Rough figures, taken from calculations and perturbed at random

approximate HSE06 predicts that the W_Hf-Oᵢ associate in monoclinic hafnia [P2₁/c] (remark: W_Hf–O_i(-2) is lower with its parts further apart; the host may rearrange around W_Hf–O_i(-3)) has a transition level below conduction band (-2/-3) of 0.97 eV.